# Predictions of a model fitted to DFT for possibly hypothetical materials

1. LaCaGe2 in Amm2: ML-r²SCAN bulk modulus B 59 GPa
2. P4/mmm FePt(101) deposited on Pm-3m FeNi3(110): ML-r2SCAN+rVV10 (remark: this method failed a lab check) work of separation 4.18 J m⁻²
3. Os(0001) deposited on orthorhombic perovskite-structured CaZrO3(001): ML-r2SCAN+rVV10 with HSE06 band edges φBn 2.06 eV
4. RbMgSb in P-6m2, (11-23) surface: ML-r²SCAN surface energy per unit area 0.40 J m⁻²
5. amorphous SiO2/HfO2 with a mixed-oxide dipole layer (50% Ba, 50% U): ML-r²SCAN (remark: a learned potential made the glass; this method failed a lab check; the HfO2 is largely crystalline) Vth shift -0.599 V
6. Pnma GdScO3(001) covered by Pmmn RuB2(110): ML-r2SCAN+rVV10 with HSE06 band edges (remark: this method failed a lab check; 4f levels left out) φBn 2.83 eV
7. amorphous La0.7Nb0.21Al0.09O1.71: ML-r2SCAN+rVV10 (remark: a learned potential made the glass) mass density 5.79 g/cm^3
8. PdSn2 in I4/mcm, (110) surface: ML-r²SCAN work function φ 4.37 eV
9. amorphous Ga0.38Zn0.35In0.27O1.33: ML-r2SCAN+rVV10 (remark: a learned potential made the glass) Young's modulus (Y) 102 GPa
10. NpBiK2O6 in Fm-3m: ML-r²SCAN (remark: without LO-TO splitting) ω_max(Γ) 721 cm^-1
11. HfGe4O10 in P-1: ML-TASK predicted VBM–CBM gap 4.16 eV
12. amorphous Si0.77Mg0.19Y0.04O1.79: ML-r²SCAN (remark: a learned potential made the glass) zero-frequency dielectric constant 5.29